Estimated by a model fitted to DFT

Within estimated HSE06, hafnium replacing an aluminum atom paired with zinc replacing an aluminum atom in θ-Al2O3 [C2/m] is found to have a neutral complex dissociation energy of 5.36 eV.

The interstitial B atom with charge +1 in GeO2 [P3121] (α-quartz) was studied in surrogate HSE06, where its diffusion barrier equals 1.72 eV.